Surrogate-model predictions

surrogate HSE06 run on wurtzite GaN, In replacing a Ga atom paired with Sr substituting for Ga finished: binding energy (positive if they attract) (Fermi level at mid-gap) = -0.07 eV
surrogate HSE06 run on wurtzite AlN in P63mc, Ga at a N site paired with a Fe_i interstitial finished: binding energy (positive if they attract) (between neutral defects) = 1.54 eV
ML-HSE06 run on bixbyite In2O3, Lu on In's site next to Mg on In's site (remark: shallow levels aren't counted) finished: 0/-1 thermodynamic level below the CBM = 1.76 eV
ML-estimated HSE06 run on ZnTe, interstitial In atoms with charge +1, zinc-blende finished: migration barrier = 0.97 eV